Surrogate-model predictions

cubic scandium oxide, Hf at the Sc position complexed with Nb at the Sc position (Hf_{Sc}–Nb_{Sc})
functional: surrogate DFT-HSE06
remark: shallow levels aren't counted
transition level above valence band (+3/+2): 3.51 eV

rhombohedral LaAlO3 (R-3c), C on Al's site next to Li on La's site
functional: surrogate DFT-HSE06
remark: shallow levels aren't counted
transition level above valence band (+2/+1): 0.46 eV

monoclinic ZrO2 (P21/c), vacancy of Zr next to interstitial N
functional: ML-DFT-HSE06
remark: shallow levels aren't counted
transition level above valence band (-3/-5): 3.97 eV

m-hafnium oxide, Sc at the Hf position complexed with Se at the O position (Sc_{Hf}–Se_{O})
functional: estimated DFT-HSE06
remark: shallow levels aren't counted
transition level above valence band (+5/+3): 0.99 eV